Neural-network predictions for real and hypothetical materials (not first-principles results)

Calculations on the (10-12) trigonal Ni2C2Ge surface in P-3m1 with an ML model of the study of adsorption in HSE06 (starting from r²SCAN+rVV10's structures) yield a HSE06-calculated sulfur adsorption energy ΔE_S of -1.18 eV.
With ML-RPBE, we obtain for the (011) orthorhombic MgCoNi surface in Amm2 a RPBE ΔE_ads(*O) of -1.11 eV.
Calculations on the (10-14) hexagonal Ca2GaSn3 surface in P6_3/mmc with ML-RPBE yield a RPBE ΔE_ads(*H) of -0.19 eV.
Calculations on the (110) facet of zinc telluride (ZnTe) with ML-RPBE yield a RPBE ΔE_ads(*O) of 1.92 eV.
With ML-DFT-r2SCAN, we obtain for the (0001) hexagonal Hf2BiC surface in P6_3/mmc a r2SCAN-calculated hydrogen adsorption energy ΔE_H of -1.40 eV.
Calculations on the (001) surface of BaScSn3Rh2 in C2 with an ML model of the study of adsorption in HSE06+D4 (starting from r²SCAN's structures) yield an energy of adsorption of OH from the D4-corrected HSE06 hybrid functional of -1.09 eV.
Calculations on the (100) surface of CuPS in P213 with an ML model of the study of adsorption in HSE06+D4 (starting from r²SCAN's structures) yield an energy of adsorption of NH3 from the D4-corrected HSE06 hybrid functional of -0.98 eV.
With ML-BEEF-vdW, on RPBE's structures, we obtain for the (111) cubic Au3AsTe4 surface in P-43m an E_ads(H) from BEEF-vdW of 0.06 eV.
With an ML model of the study of adsorption in HSE06 (starting from r²SCAN's structures), we obtain for the (131) monoclinic Ba2Ge2Bi surface in C2/m a ΔE_ads(CO) at the HSE06 level of -0.46 eV.
Calculations on the (100) surface of ScN in Fm-3m with ML-RPBE yield an E_ads of CO (RPBE) of -0.60 eV.
Calculations on the (100) surface of Nb4MoSb4 in I4/m with ML-RPBE yield a RPBE ΔE_ads(*H) of -0.04 eV.
Calculations on the (010) orthorhombic Ga2AlAs3 surface in Pmn2_1 with an ML model of the study of adsorption in HSE06 (starting from r²SCAN's structures) yield a HSE06-calculated sulfur adsorption energy ΔE_S of 0.30 eV.
Calculations on the (001) tetragonal TiNbVSn surface in P4/nmm with ML-DFT-r2SCAN yield a r2SCAN-calculated hydrogen adsorption energy ΔE_H of -0.78 eV.
With ML-RPBE, we obtain for the (111) tetragonal CaNi8Ce22Zn surface in P4/mmm a RPBE ΔE_ads(*N) of -2.42 eV.
With ML-RPBE, we obtain for the (100) orthorhombic Sr4Zr4O11 surface in Amm2 a RPBE ΔE_ads(*C) of 3.36 eV.
Calculations on the (103) orthorhombic SrAu2Ir5 surface in Immm with ML-RPBE yield a RPBE ΔE_ads(*O) of 0.10 eV.
Calculations on the (001) orthorhombic SrCuMn2O5 surface in Pbcn with ML-RPBE yield a RPBE ΔE_ads(*C) of 3.80 eV.
With an ML model of the study of adsorption in HSE06+D4 (starting from r²SCAN's structures), we obtain for the (111) surface of MnInSn in F-43m an O adsorption energy (HSE06+D4) of 0.22 eV.
Calculations on the (11-1) surface of Rh2Ta9 in P21/c with an ML model of the study of adsorption in HSE06 (starting from r²SCAN's structures) yield a HSE06-calculated hydrogen adsorption energy ΔE_H of -1.14 eV.
With ML-DFT-r2SCAN, we obtain for the (100) surface of SrMg3Ga in P21/m a r2SCAN-calculated carbon adsorption energy ΔE_C of 2.83 eV.
Calculations on the (0001) hexagonal Rh5Ni3 surface in P6_3/mcm with ML-RPBE yield a RPBE ΔE_ads(*H) of -0.47 eV.
Calculations on the (0001) rhombohedral CuGeAgSe surface in R3m with an ML model of the study of adsorption in HSE06+D4 (starting from r²SCAN+rVV10's structures) yield an energy of adsorption of HCOO from the D4-corrected HSE06 hybrid functional of -0.83 eV.
Calculations on the (0001) rhombohedral Rh3N4 surface in R-3m with ML-RPBE yield an E_ads of COOH (RPBE) of -0.57 eV.
Calculations on the (10-14) rhombohedral TiInO3 surface in R-3c with ML-RPBE yield a RPBE ΔE_ads(*O) of -0.30 eV.
Calculations on the (12-32) surface of Ce2ZrTiO8 in R-3m with an ML model of the study of adsorption in HSE06+D4 (starting from r²SCAN's structures) yield an energy of adsorption of CO from the D4-corrected HSE06 hybrid functional of -0.54 eV.
With ML-RPBE, we obtain for the (100) surface of Ta4Co2C in Fd-3m an E_ads of NH2 (RPBE) of -1.23 eV.
Calculations on the (10-10) surface of SmCu2Co3 in P6/mmm with an ML model of the study of adsorption in HSE06 (starting from r²SCAN's structures) yield a HSE06-calculated sulfur adsorption energy ΔE_S of -3.08 eV.
With an ML model of the study of adsorption in HSE06+D4 (starting from r²SCAN's structures), we obtain for the (110) orthorhombic Ca2OSe surface in Cmcm a F adsorption energy (HSE06+D4) of -0.16 eV.
With ML-RPBE, we obtain for the (113) tetragonal Ni6SiCo surface in P4/mmm a RPBE ΔE_ads(*O) of 0.06 eV.
Calculations on the (010) monoclinic La2Sc2Te7As surface in P2/c with an ML model of the study of adsorption in HSE06 (starting from r²SCAN's structures) yield a HSE06-calculated oxygen adsorption energy ΔE_O of 0.12 eV.
Calculations on the (010) monoclinic Cu2PbO3 surface in Cc with ML-DFT-r2SCAN yield a r²SCAN adsorption energy of H2O of -0.78 eV.
With ML-BEEF-vdW, on RPBE's structures, we obtain for the (001) orthorhombic AcIrTl surface in Pnma an E_ads(O) from BEEF-vdW of -1.19 eV.